# Properties predicted by machine learning (not calculations)

formula	theory	remark	CBM of the second layer relative to the first layer [eV]
SrSnO₃/Sr₀.₅Pb₀.₅Hf₀.₅Ge₀.₅O₃ heterojunction, pseudomorphic on Ba₀.₅Pb₀.₅TiO₃(001)	an ML model of a dielectric-dependent hybrid+SOC	this method failed a lab check	1.2
β-In0.25Ga1.75O3/β-Al1.25In0.5Ga0.25O3 on β-Ga2O3(001)	an ML model of a dielectric-dependent hybrid+SOC	this method failed a lab check	0.6
KTaO3/Ba0.5Ca0.5Sn0.25Ge0.75O3 on La0.5Y0.5Al0.5Sc0.5O3(001)	an ML model of a dielectric-dependent hybrid+SOC	this method failed a lab check	-0.8
K₀.₅Na₀.₅Ta₀.₂₅Nb₀.₇₅O₃/SrZr₀.₂₅Hf₀.₇₅O₃ heterojunction, pseudomorphic on K₀.₅Ag₀.₅TaO₃(001)	an ML model of a dielectric-dependent hybrid+SOC	this method failed a lab check	2.7
PbHf0.25Ti0.75O3/NaNb0.5Sb0.5O3 on SrTiO3(001)	an ML model of a dielectric-dependent hybrid+SOC	this method failed a lab check	0.6
K₀.₅Na₀.₅SbO₃/Sr₀.₅Pb₀.₅Hf₀.₇₅Ti₀.₂₅O₃ heterojunction, pseudomorphic on BaTiO₃(001)	an ML model of a dielectric-dependent hybrid+SOC	this method failed a lab check	2.9
Sr₀.₅Pb₀.₅SnO₃/La₀.₅Y₀.₅ScO₃ heterojunction, pseudomorphic on SrTiO₃(001)	an ML model of a dielectric-dependent hybrid+SOC	this method failed a lab check	2.4
BaZr₀.₅Ti₀.₅O₃/PbSnO₃ heterojunction, pseudomorphic on PrScO₃(001)	an ML model of a dielectric-dependent hybrid+SOC	this method failed a lab check	-0.5
NaSbO₃/NaTa₀.₂₅Sb₀.₇₅O₃ heterojunction, pseudomorphic on SrHf₀.₇₅Ti₀.₂₅O₃(001)	an ML model of a dielectric-dependent hybrid+SOC	this method failed a lab check	0.8
LaAl0.5In0.5O3/Sr0.5Pb0.5TiO3 on PbTiO3(001)	an ML model of a dielectric-dependent hybrid+SOC	this method failed a lab check	-2.7
β-AlIn₀.₅Ga₀.₅O₃/β-(In₀.₁₂₅Ga₀.₈₇₅)₂O₃ heterojunction, pseudomorphic on β-Al₁.₂₅In₀.₂₅Ga₀.₅O₃(001)	an ML model of a dielectric-dependent hybrid+SOC	this method failed a lab check	-0.3
KNbO3/K0.5Ag0.5Nb0.75Sb0.25O3 on CaHfO3(001)	an ML model of a dielectric-dependent hybrid+SOC	this method failed a lab check	0.1